# Surrogate-model predictions for possibly hypothetical materials (not calculations)

According to ML-r2SCAN+rVV10 and r2SCAN, RbBiGeS<sub>4</sub> in Pba2 has an electron-polaron binding energy E<sub>b</sub> of 56 meV.

At the ML-r2SCAN shifted to the HSE06 gap level, Hf3Pd3Sb4 in I-43d shows a direct-transition absorption onset at α = 10 × 10⁴ cm⁻¹ of 1.43 eV.

At the ML-r2SCAN meta-GGA level, Na<sub>6</sub>SiO<sub>4</sub>(SeO<sub>4</sub>) in I4<sub>1</sub>/amd (T = 300 K) shows a lattice thermal diffusivity α<sub>L</sub> of 0.71 mm²/s.

At the ML-r2SCAN meta-GGA level, CsTaO<sub>4</sub> in P3<sub>1</sub> shows an average volume per atom of 18.4 Å3/atom.